crystal & space group & functional & real part of the refractive index \\
\hline
ZnNi3O4 & P3 & ML-r²SCAN+U and HSE06 & 2.23 \\
Dion–Jacobson Ta₃Ba₂CsO₁₀ & - & ML-r2SCAN & 2.02 \\
tetragonal RuSrO₄ & I4₁/amd & ML-r²SCAN and HSE06 & 1.83 \\
monoclinic ordered BeGeAs₁.₅P₀.₅ & C2 & ML-r²SCANh, of the electrons alone, at long wavelengths & 3.19 \\
monoclinic ordered Ta₀.₂₅Nb₀.₇₅GaO₄ & P2₁ & ML-r2SCAN & 2.22 \\
tetragonal KHoSe₂ & I4₁md & ML-HSE06 & 2.21 \\
monoclinic Mg₃BaF₈ & Cm & ML-r2SCAN & 1.435 \\
Ag8Zn16B8O31Te & Cm & ML-HSE06 & 1.92 \\
orthorhombic TiLi₂BaS₄ & I222 & ML-r²SCAN and r²SCAN+rVV10 & 2.21 \\
tetragonal Zn₂Sr₂SbAsO & I4mm & ML-r²SCAN and r²SCAN+rVV10 & 3.04 \\
MgZnO2 & P-4m2 & ML-r²SCANh, of the electrons alone, at long wavelengths & 1.81 \\
PbO(SO4) & C2/c & ML-r2SCAN & 1.88 \\